Estimated by a model fitted to DFT

ML-HSE06 hybrid DFT gives the complex formed by calcium at the tin position and beryllium at the tin position in rutile SnO2 (remark: shallow levels aren't counted) a transition level ε(−3/−4) measured from the VBM of 2.77 eV.
ML-HSE06 hybrid DFT gives the complex formed by interstitial sodium and silver on a lattice site in diamond cubic Si (remark: shallow levels aren't counted) a transition level ε(+1/0) measured from the VBM of 0.37 eV.
surrogate HSE06 hybrid DFT gives the complex formed by magnesium at the hafnium position and arsenic at the oxygen position in orthorhombic hafnium oxide HfO2 (Pca21) (remark: shallow levels aren't counted) a transition level ε(+5/+3) measured from the VBM of 1.37 eV.
surrogate HSE06 hybrid DFT gives the complex formed by nickel at the carbon position and arsenic at the carbon position in 4H-SiC (remark: shallow levels aren't counted) a transition level ε(0/−1) measured from the VBM of 2.35 eV.
ML-estimated HSE06 hybrid DFT gives the complex formed by zinc at the silicon position and gallium at the silicon position in alpha-quartz SiO2 (P3221) (remark: shallow levels aren't counted) a transition level ε(−2/−3) measured from the VBM of 4.5 eV.
ML-HSE06 hybrid DFT gives Ge on Al's site next to interstitial Cu in theta-Al2O3 (C2/m) (remark: shallow levels aren't counted) a transition level ε(0/−2) measured from the VBM of 6.35 eV.
ML-predicted HSE06 hybrid DFT gives the complex formed by interstitial nitrogen and hafnium at the zinc position in wurtzite ZnO (P63mc) (remark: shallow levels aren't counted) a transition level ε(+2/+1) measured from the VBM of 0.47 eV.
ML-HSE06 hybrid DFT gives the complex formed by interstitial fluorine and strontium at the indium position in c-In2O3 (remark: shallow levels aren't counted) a transition level ε(0/−1) measured from the VBM of 0.89 eV.
ML-estimated HSE06 hybrid DFT gives the complex formed by molybdenum at the gallium position and beryllium at the gallium position in monoclinic Ga2O3 (remark: shallow levels aren't counted) a transition level ε(+2/+1) measured from the VBM of 1.79 eV.
surrogate HSE06 hybrid DFT predicts that the complex formed by an aluminum monovacancy and nickel at the aluminum position in w-AlN (remark: shallow levels aren't counted) has a transition level ε(−1/−2) measured from the VBM of 2.35 eV.
surrogate HSE06 hybrid DFT gives the complex formed by yttrium at the lanthanum position and lithium at the lanthanum position in hexagonal La2O3 (P-3m1) (remark: shallow levels aren't counted) a transition level ε(0/−2) measured from the VBM of 1.37 eV.
estimated HSE06 hybrid DFT gives the complex formed by molybdenum at the indium position and germanium at the indium position in zinc-blende InP (remark: shallow levels aren't counted) a transition level ε(+1/0) measured from the VBM of 1.08 eV.
ML-estimated HSE06 hybrid DFT predicts that the complex formed by interstitial nitrogen and chlorine at the oxygen position in baddeleyite (ZrO2) (remark: shallow levels aren't counted) has a transition level ε(0/−1) measured from the VBM of 3.33 eV.
surrogate HSE06 hybrid DFT predicts that the complex formed by a silicon monovacancy and boron at the silicon position in beta-Si3N4 (remark: shallow levels aren't counted) has a transition level ε(−4/−5) measured from the VBM of 4.08 eV.
estimated HSE06 hybrid DFT predicts that K on Hf's site next to Y on Hf's site in HfZrO4 (Pc) (an ordered alloy) (remark: shallow levels aren't counted) has a transition level ε(+2/+1) measured from the VBM of 0.38 eV.
ML-HSE06 hybrid DFT gives the complex formed by a magnesium monovacancy and germanium at the magnesium position in periclase (MgO) (remark: shallow levels aren't counted) a transition level ε(0/−2) measured from the VBM of 5.09 eV.